Estimated by a model fitted to DFT

We ran ML-estimated HSE06 on the H interstitial and Zr occupying one Hf site side by side in HfO2 (Pca21) and found that its association energy for Zr_Hf(0) + H_i(+1) → Zr_Hf–H_i(+1) is -0.02 eV.